Estimated by a model fitted to DFT

{"formula": "cubic NiMnSb(110)/ε-Ni3N(11-21)", "xc": "ML-r2SCAN+rVV10", "W_sep [J/m^2]": 3.07}
{"formula": "orthorhombic Sr2PdO3(001)/tetragonal CuGaS2(110)", "xc": "ML-r2SCAN+rVV10", "W_sep [J/m^2]": 0.52}